ML-r²SCAN+rVV10 gives a film of TaO2(110) on B6P(0001) (remark: this method failed a lab check) a work of separation of 2.60 J/m2.